| Formula | Space group | Functional | Permittivity at 633 nm (ε1) |
|---|---|---|---|
| BaMo<sub>7</sub>Pd<sub>7</sub>Ru<sub>8</sub>O<sub>45</sub> | #48 | ML-r2SCAN | 5 |
| NdTa<sub>2</sub>Sn | #11 | ML-r2SCAN | 3 |